crystal	space group	method	current spin polarization [%]
orthorhombic Ti<sub>5</sub>NiIr<sub>6</sub>	Immm, orthorhombic	ML-r2SCAN	4